compound & symmetry & functional & E$_{form}$ [eV per atom] \\
\hline
Li2V3PaC6 & C2/m & ML-r2SCAN & -0.3 \\
tetragonal CaKF$_{4}$ & I4/mcm, #140 & ML-HSE06 & -3.0 \\
orthorhombic Gd$_{3}$Ag$_{4}$Cd$_{2}$ & Amm2, #38 & ML-r2SCAN & -0.3 \\
rhombohedral Th$_{2}$MgCuGe$_{6}$O$_{18}$ & R3m, #160 & ML-r2SCAN & -2.3 \\